Predictions of a model fitted to DFT for materials that may not exist (not calculations).

crystal; space group; theory; static k value
CaIn2P2; P-3m1; ML-r2SCAN meta-GGA; 17.2
CaYNiTaO6; P21; ML-r2SCAN+U and PBEsol+U; 19.2
Fe3Sb2O4Br4; Cmce; ML-r2SCAN meta-GGA; 12.3
BaCa2Bi2; #164; ML-r2SCAN and r2SCAN+rVV10; 13.7
calcium thiogallate; #66; ML-r2SCAN meta-GGA; 10.6
Ba2Ga2O5; #123; ML-r2SCAN meta-GGA; 26.1
Pr6BrClO8; #63; ML-r2SCAN meta-GGA; 15.5
BaMg2As2; #139; ML-r2SCAN and r2SCAN+rVV10; 19.6
iron(III) niobate; #109; ML-r2SCAN+U, with HSE06's ε∞; 93
CoRuAsO6; #14; ML-r2SCANh; 18.3
C14H12O8Zn2; #88; ML-HSE06 hybrid DFT; 3.79
rhodium trifluoride; #2; ML-r2SCAN+U+rVV10 and HSE06; 5.29
LaIrTaO6; P312; ML-PBEsol+U; 25.5
olivine-type calcium orthogermanate; -; ML-HSE06 hybrid DFT; 7.8
Li2HfZr3Si3N10; C2/m; ML-r2SCAN meta-GGA; 30.0
ZnGaSbS; #160; ML-r2SCAN meta-GGA; 12.5
Li2Mg2FeH8; #55; ML-r2SCAN meta-GGA; 11.4
K2MgSnS4; #82; ML-r2SCAN meta-GGA; 8.1
Ra4SiSn3Sb8; #122; ML-HSEsol; 20.1
Mg4TiC4; #2; ML-r2SCAN meta-GGA; 18.2
Ba2RaLi6Te6; #15; ML-r2SCAN meta-GGA; 11.7
ScIn3Ge6Se12; #12; ML-r2SCAN and r2SCAN+rVV10; 66
LiBiOS; Pca21; ML-HSE06 hybrid DFT; 66
Sn7PtO16; #71; ML-r2SCAN meta-GGA; 11.5